Neural-network predictions for materials that may not exist.

[ML-r²SCAN] a-SiO2/a-HfO2 (oxide layer: 75% La + 25% Sr) (remark: a learned potential made the glass; this method failed a lab check; the HfO2 is largely crystalline): threshold-voltage change (ΔVTH) = -0.815 V
[ML-r²SCAN] BaAlGeH (P3m1): static relative permittivity = 18.5
[ML-HSE06 with spin–orbit coupling] Al0.0625Ga0.9375As/Si0.1875Ge0.8125 on Ge(110) (remark: this method failed a lab check): electron barrier from Al0.0625Ga0.9375As into Si0.1875Ge0.8125 = -0.04 eV
[ML-r²SCAN with hybrid band edges] film of a-La0.7B0.3O1.29N0.14 on 4H-SiC (remark: a learned potential made the glass; this method failed a lab check): conduction band offset (La0.7B0.3O1.29N0.14 relative to 4H-SiC) = 0.62 eV
[ML-r²SCAN] YAgGa2 (R-3m): bare plasma frequency ωpl = 3.83 eV
[ML-r²SCAN] amorphous Si0.7La0.3O1.611N0.159 (remark: a learned potential made the glass): estimated band gap including tail states = 3.86 eV
[ML-r²SCAN+rVV10] TaZn10Cu10Se21S21 (I-4m2): estimated bandgap energy = 0.00 eV
[ML-r²SCAN] V5Fe (Cmmm), Fe/V site exchange, charge: 0: formation energy of a close antisite pair = -0.05 eV
[ML-r²SCAN] amorphous SiO2/HfO2 with an oxide layer of 50% In and 50% V (remark: a learned potential made the glass; this method failed a lab check; the HfO2 is largely crystalline): threshold-voltage change (ΔVTH) = -0.144 V
[ML-r²SCAN+rVV10 with HSE06 band edges] LaAlO3(11-20) [R-3c]/Gd3NbO7(100) [Cmcm] (remark: 4f levels left out): hole barrier from LaAlO3 into Gd3NbO7 = -0.02 eV
[ML-r²SCAN with HSE06 band edges] Nb6C5/Ge(110) interface (remark: this method failed a lab check): Schottky barrier height for electrons = 0.48 eV
[ML-r²SCAN+rVV10] amorphous Co53N35H12 at 2.310 g/cm³ (remark: a learned potential made the glass): per-atom formation energy = 0.21 eV/atom
[ML-HSE06] Pt12In3Sb (P4/mmm): estimated bandgap energy = 0.00 eV
[ML-r²SCAN with HSE06's shift] amorphous Si0.92Ca0.08O0.768N0.768 (remark: a learned potential made the glass; this method failed a lab check): estimated Tauc bandgap Eg = 5.11 eV
[ML-PBE0] BaSrGaVO6 (F-43m): static relative permittivity = 61.0
[ML-r²SCAN+rVV10] Cmcm SrSn(010) on P63/mmc Tl(0001) (remark: this method failed a lab check): ideal work of separation (W_sep) = 0.83 J/m2
[ML-r²SCAN+rVV10 with HSE06 band edges] Ga(010)/MgAl2O4(001) (spinel type): Schottky barrier height for electrons = 3.75 eV
[an ML model of a dielectric-dependent hybrid with spin–orbit coupling] YInO3/K0.5Ag0.5TaO3 on SrTiO3(001) (remark: this method failed a lab check): electron barrier from YInO3 into K0.5Ag0.5TaO3 = -1.37 eV
[ML-r²SCAN+rVV10] amorphous Si53B40K7 oxide (remark: a learned potential made the glass): per-atom formation energy = -2.79 eV/atom
[ML-HSE06] amorphous Ga42Si41Sb11Se6 (remark: a learned potential made the glass): estimated Eg (without band tails) = 1.80 eV
[ML-r²SCAN+rVV10] VO(PO4) (Cc): formation energy from the elements = -2.45 eV/atom
[ML-r²SCAN+rVV10] Sr3Pd2As3 (Cmcm): bare plasma frequency ωpl = 2.37 eV
[ML-r²SCAN] Zn2Sn2SbP3 (P2221), (010) surface: ionization potential (IP) = 5.05 eV
[ML-r²SCAN] K4Sc3US8 (R-3m): estimated bandgap energy = 0.04 eV